Values estimated by a neural network for known or invented materials:

scheelite-type NaSmW<sub>2</sub>O<sub>8</sub>(112) slab (I-4) by ML-r²SCAN → E<sub>surf</sub> 0.73 J/m2
SrCr<sub>3</sub>Si(0001) slab (R-3m) by ML-r²SCAN → E<sub>surf</sub> 0.79 J/m2
Ti<sub>3</sub>N(10-12) slab (P-3m1) by ML-GGA-PBEsol → E<sub>surf</sub> 2.28 J/m2
MoRe2B (Cmcm), (021) surface by ML-r²SCAN → E<sub>surf</sub> 3.57 J/m2
La<sub>2</sub>O<sub>2</sub>(CN<sub>2</sub>) (P-3m1), (0001) face by ML-r²SCAN → E<sub>surf</sub> 0.75 J/m2
Sc<sub>3</sub>IrZn<sub>2</sub>(100) slab (Cmmm) by ML-r²SCAN → E<sub>surf</sub> 1.52 J/m2
La3InTe6 (Pnnm), (101) surface by ML-r2SCAN+rVV10 → E<sub>surf</sub> 0.61 J/m2
BiIn2Te3 (P-3m1), (10-10) surface by ML-r2SCAN+rVV10 → E<sub>surf</sub> 0.42 J/m2
HgW<sub>2</sub>Te<sub>4</sub>(10-17) slab (R-3m) by ML-r²SCAN → E<sub>surf</sub> 0.27 J/m2
FeP<sub>4</sub>O<sub>11</sub>(10-4) slab (P2<sub>1</sub>/c) by ML-r2SCAN+U+rVV10 → E<sub>surf</sub> 0.64 J/m2
La3CuC3 (P4/mmm), (100) surface by ML-r²SCAN → E<sub>surf</sub> 0.97 J/m2
Cs<sub>2</sub>CoSe<sub>2</sub>(101) slab (Cmc2<sub>1</sub>) by ML-r2SCAN+rVV10 → E<sub>surf</sub> 0.31 J/m2
Ca<sub>4</sub>Zn<sub>3</sub>In<sub>4</sub>AgIr<sub>3</sub>(01-11) slab (P-3m1) by ML-r²SCAN → E<sub>surf</sub> 0.90 J/m2
Sr3Se2O9 (C2/c), (31-1) surface by ML-r²SCAN → E<sub>surf</sub> 0.56 J/m2
Pb<sub>3</sub>TiO<sub>5</sub>(201) slab (Pmm2) by ML-r2SCAN+rVV10 → E<sub>surf</sub> 0.67 J/m2
SrS<sub>3</sub>(001) slab (P-42<sub>1</sub>m) by ML-r²SCAN → E<sub>surf</sub> 0.43 J/m2
BaSeI (Cmce), (201) surface by ML-r2SCAN+rVV10 → E<sub>surf</sub> 0.36 J/m2
Pb2HfO4 (Pbam), (010) surface by ML-r²SCAN → E<sub>surf</sub> 0.25 J/m2
Ca<sub>3</sub>La<sub>4</sub>Hf<sub>2</sub>Ge<sub>6</sub>O<sub>25</sub>(011) slab (P-1) by ML-r²SCAN → E<sub>surf</sub> 1.10 J/m2
Ba2MgBiAs (Cmc21), (010) surface by ML-r²SCAN → E<sub>surf</sub> 0.52 J/m2
Pd<sub>3</sub>Al<sub>7</sub>(221) slab (Im-3m) by ML-r²SCAN → E<sub>surf</sub> 1.31 J/m2
Pd<sub>8</sub>Si<sub>2</sub>S(110) slab (C2/m) by ML-r2SCAN+rVV10 → E<sub>surf</sub> 1.57 J/m2
ordered MgHf<sub>0.5</sub>Zr<sub>1.5</sub>N<sub>3</sub>(11-20) slab (P3m1) by ML-r²SCAN → E<sub>surf</sub> 1.99 J/m2
La<sub>2</sub>YAg(102) slab (P4mm) by ML-r²SCAN → E<sub>surf</sub> 0.85 J/m2
SrGe<sub>7</sub>P<sub>12</sub>(0001) slab (R-3) by ML-r²SCAN → E<sub>surf</sub> 0.51 J/m2
Sr<sub>5</sub>In<sub>4</sub>Si<sub>2</sub>Pd<sub>11</sub>(210) slab (P4/mbm) by ML-r²SCAN → E<sub>surf</sub> 0.94 J/m2
ordered GeSe<sub>0.5</sub>S<sub>0.5</sub>(201) slab (Pm) by ML-r2SCAN+rVV10 → E<sub>surf</sub> 0.34 J/m2
NaLi3S2 (P-3m1), (0001) surface by ML-r2SCAN+rVV10 → E<sub>surf</sub> 0.53 J/m2
Ag(TaF<sub>6</sub>)<sub>2</sub>(001) slab (P2<sub>1</sub>) by ML-r2SCAN+rVV10 → E<sub>surf</sub> 0.19 J/m2
BaPtSn<sub>3</sub>(010) slab (Cmmm) by ML-r2SCAN+rVV10 → E<sub>surf</sub> 0.87 J/m2
Pd<sub>4</sub>Au<sub>4</sub>Cd(101) slab (I4/mmm) by ML-r²SCAN → E<sub>surf</sub> 1.36 J/m2
Cs<sub>9</sub>AuO(021) slab (Cmmm) by ML-r²SCAN → E<sub>surf</sub> 0.06 J/m2